Learned estimates of DFT results for known or invented materials (not calculations).

We ran ML-RPBE on the (21-30) facet of hexagonal ScRhAs (space group P-62m) and found that its work function is 3.73 eV.
We ran ML-r2SCAN with HSE06 band edges on the point defect H_i in cubic Mg3ZnO4 (space group P-43m) (in the growth that favours it most) (remark: further charges may be stable) and found that its formation energy with Fermi level in mid gap is 0.76 eV.
When monolayer PtS2 on NbC(100) is calculated with ML-r2SCAN+rVV10, the unrelaxed work of separation is 1.12 J/m².
When orthorhombic Pb3ZrF10 (space group Cmcm) is calculated with ML-DFT-HSE06, the estimated band gap is 6.15 eV.
We ran ML-r2SCAN with HSE06 band edges on the point defect Ir_Sn in thoreaulite (SnTa2O6) (in the growth that favours it most) (remark: further charges may be stable) and found that its formation energy with Fermi level in mid gap is 2.50 eV.
We ran ML-r2SCAN+rVV10 on a-Si52S48 (remark: a learned potential made the glass) and found that its formation energy is -0.36 eV/atom.
When the (001) facet of monoclinic Ta7FeCu4Se2O27 (space group C2/m) is calculated with ML-r2SCAN+U, the ionization energy is 6.72 eV.
When monoclinic Tl5BiSe4 (space group C2/m) is calculated with ML-r2SCAN+rVV10 (remark: without LO-TO splitting), the highest zone-center phonon is 146 cm⁻¹.
We ran ML-DD-RSH-CAM on the point defect As_Ge in tetragonal GeSe2 (germanium diselenide) (space group I-42d) (remark: further charges may be stable) and found that its transition level above valence band (+1/0) is 1.49 eV.
We ran ML-HSE06+SOC on the interface of AlAsSb (Sb content 50%) with AlAsSb (Sb content 56.25%), pseudomorphic on InP(001) (remark: this method failed a lab check) and found that its hole barrier from the first layer into the second is -0.09 eV.
We ran ML-DFT-r2SCAN on bismuth dissolved at low concentration in hexagonal Re (rhenium) (space group P6_3/mmc) and found that its heat of solution from its element is 3.45 eV.
When triclinic AgLa2HfO2(SeO4)2 (space group P1) is calculated with ML-DFT-r2SCAN, the hole mass is 8.4 m_e.
We ran ML-DFT-PBEsol on Ra2SiSb4 (space group I-42d) and found that its estimated band gap is 0.24 eV.
We ran ML-r2SCAN+rVV10 on a-Ta2O5–ZnO–SiO2–MgO (26.6 mol% Ta2O5, 35.4 mol% ZnO, 27.8 mol% SiO2, 10.1 mol% MgO) (remark: a learned potential made the glass) and found that its formation energy is -2.73 eV/atom.
We ran ML-DFT-r2SCAN on tetragonal La2MgSi2 (space group P4/mbm) and found that its plasma frequency is 2.31 eV.
We ran an ML model of a dielectric-dependent hybrid+SOC on the interface of K0.5Na0.5SbO3 with Ca0.5Pb0.5SnO3, pseudomorphic on BiScO3(001) (remark: this method failed a lab check) and found that its hole barrier from the first layer into the second is -1.13 eV.
We ran ML-DFT-r2SCAN on cubic Co4SnIn (space group F-43m) and found that its plasma frequency is 4.90 eV.
When tetragonal Ni3Pd (space group I4/mmm) is calculated with ML-DFT-r2SCAN, the formation energy is 0.06 eV per atom.
We ran ML-r2SCAN+rVV10 with HSE06 band edges on monolayer MoSSe (S side down) supported on Au(100) (remark: this method failed a lab check) and found that its electron barrier is 0.51 eV.
When Fm-3m CeO2(110) on P-421m BaSe3(100) is calculated with ML-r2SCAN+rVV10 with HSE06 band edges, the valence offset (film less substrate) is -1.61 eV.
We ran ML-DFT-r2SCAN on a-S83As17 (remark: a learned potential made the glass) and found that its static dielectric constant is 5.87.
We ran an ML model of the study of adsorption in HSE06 (starting from r2SCAN's structures) on the (10-12) facet of hexagonal K2Zn2SbAs (space group P-6m2) and found that its adsorption energy of S by HSE06 is -0.72 eV.
When the TaB2–β-Ga2O3(010) interface is calculated with ML-r2SCAN with HSE06 band edges (remark: this method failed a lab check), the electron barrier is 0.32 eV.
We ran ML-DFT-r2SCAN on an Y3Ru/amorphous Al2O3 stack (remark: a learned potential made the glass) and found that its unrelaxed work of separation is 3.28 J/m².